At the ML-r²SCAN level, Al₃Ta₂Mg₂ [C2/m] shows an elastic tensor component C11 of 178 GPa.